compound  space group  functional  ε∞ (r2SCAN)
tetragonal Cd1 Er2 Eu1 S5  P4_3  ML-DFT-r2SCAN  6.9